Task: estimate the ML-r2SCAN result for LaAlSe3 (Pm).
Answer: modulus of rigidity (G) 23.7 GPa

Task: estimate the ML model of the study of a defect (r2SCAN, against HSE06's band edges) result for interstitial aluminum (Al_i) in SrCa2O3 (P-3m1) (remark: further charges may be stable).
Answer: mid-gap defect formation energy in the most favourable chemical-potential limit 0.88 eV

Q: What does ML-r2SCAN+rVV10 with HSE06 band edges give for Pnma Pd3B(001) on F-43m BN(100) (remark: this method failed a lab check)?
A: The n-type SBH is 3.58 eV.

Q: What does ML-r2SCAN give for Pd5Ga (131) (C2/m)?
A: The vacuum work function is 4.99 eV.

Task: estimate the ML-HSE06 result for a tellurium antisite on the antimony site (Te_Sb) in ZnAlSbTe (Pmn21) (remark: further charges may be stable).
Answer: charge-state transition level (0/+1) referenced to the VBM 1.91 eV

Task: estimate the ML-r2SCAN result for Al10Sn2O19 (Cmc21).
Answer: hole eff. mass 10.2 m₀

Task: estimate the ML-r2SCAN+rVV10 with HSE06 band edges result for Rh(001) on Li2O(110) (antifluorite structure).
Answer: n-type SBH 3.74 eV

Q: What does ML-r2SCAN give for the (210) surface of LaMgTaPd3 (Pm-3m)?
A: The γ_surf is 1.21 J/m^2.

Q: What does ML-r2SCAN give for non-crystalline ZrHfBaOx (Zr:Hf:Ba = 76:18:6) (remark: a learned potential made the glass)?
A: The static dielectric constant is 22.1.

Q: What does ML-r2SCAN+U and HSE06 give for Zn3CuO4 (Pmn21)?
A: The static k value is 9.5.

Q: What does ML-r2SCAN give for MoPdP2 (P63/mmc)?
A: The ω_p is 3.47 eV.

Q: What does ML-r2SCAN give for Y2Sc9Al48Pd20 (P1)?
A: The predicted band gap E_g is 0.00 eV.

Q: What does ML-r2SCAN give for Hf2S (P-3m1)?
A: The bulk modulus K is 140 GPa.

Q: What does ML-r2SCAN+rVV10 give for MgGe2Sb2 (I41/amd)?
A: The predicted band gap E_g is 0.00 eV.

Task: estimate the ML-r2SCAN+rVV10 result for CuAu(101) on Si-ended Mo5Si3(110) (W5Si3 structure) (remark: this method failed a lab check).
Answer: separation work 2.60 J/m^2

Task: estimate the ML-r2SCAN+rVV10 with HSE06 band edges result for the hexagonal GaN(11-20)/monoclinic ScTaO4(110) heterojunction.
Answer: valence-band edge of the film above that of the substrate 1.87 eV

Task: estimate the ML-HSE06 result for Cd7Ga4S13 (010) (C2/c) (from the bulk band edges).
Answer: valence band maximum below the vacuum level 6.82 eV

Task: estimate the ML-PBEsol result for PbLa4Ti4O15 (P-3c1).
Answer: formation energy from the elements -3.24 eV per atom

Q: What does ML-r2SCAN+rVV10 give for Nb5CuBi3Sb4 (R3m)?
A: The formation energy from the elements is -0.15 eV per atom.

Task: estimate the ML-r2SCAN result for the B–Sc antisite pair in ScB2 (P6/mmm) (charge: 0).
Answer: formation energy of a close antisite pair 11.46 eV

Task: estimate the ML-r2SCAN+rVV10 result for a Cu(111)/MgSiN2(100) stack (remark: this method failed a lab check).
Answer: separation work 1.88 J/m^2

Q: What does ML-r2SCAN give for diamond(110) contacted by TaPd3?
A: The interface energy per unit area is 4.41 J/m^2.

Task: estimate the ML-r2SCAN+U and HSE06 result for RhCoAsO4 (Pnma).
Answer: static k value 10.2

Q: What does ML-r2SCAN with HSE06's shift give for amorphous Mo54Hf27Lu19 oxide (remark: a learned potential made the glass; this method failed a lab check)?
A: The predicted band gap energy by the Tauc method is 4.08 eV.

Task: estimate the ML-r2SCAN result for Ca3Fe2O5 (Immm).
Answer: bulk modulus K 131 GPa

Q: What does ML-r2SCAN give for Ba2Cu3SnSe6 (C2/m)?
A: The predicted band gap E_g is 0.00 eV.

Q: What does ML-r2SCAN give for Ca3Sc2Pb3 (I-43m)?
A: The modulus of rigidity (G) is 25.2 GPa.

Q: What does ML-PBEsol give for Mn6Co7Sn2Pt9 (P1)?
A: The intrinsic resistivity at 300 K is 19.3 μΩ·cm.

Q: What does ML-r2SCAN with HSE06 band edges give for an arsenic antisite on the gallium site (As_Ga) in ordered Ga0.875Al0.125As (F-43m) (growth conditions giving the lowest defect formation energy) (remark: further charges may be stable)?
A: The formation energy (E_F = E_g/2) is 1.49 eV.

Task: estimate the ML-DD-RSH-CAM result for selenium substituting for arsenic (Se_As) in ordered Ba0.875Sr0.125La3As3S (Pmmn) (remark: further charges may be stable).
Answer: charge-state transition level (0/+1) referenced to the VBM 0.71 eV

Q: What does ML-r2SCAN+rVV10 give for an Al(001)/Li2O(111) stack (remark: this method failed a lab check)?
A: The separation work is 0.42 J/m^2.

Task: estimate the ML-r2SCAN result for Mo7Cr (P4/mmm).
Answer: predicted band gap E_g 0.00 eV